Output of a DFT surrogate for known or invented materials (not simulated directly):

ML-DFT (r2SCAN) run on ScTi5Co2 in P4/mmm, no. 123 finished: μ_0M = 0.10 T
ML-DFT (r2SCAN) run on Pr5Hf2In2Si7 in R-3m, no. 166 finished: E_coh (SOC) = 5.0 eV/atom
ML-r2SCAN+rVV10 shifted to the HSE06 gap run on C6H11IrO3 in P21 finished: long-wavelength refractive index = 1.8
ML-hybrid DFT (HSE06) run on Cd7TlP16 in P1, no. 1, O replacing P (OP) (remark: further charges may be stable) finished: E_c − ε(+1/0) = 0.3 eV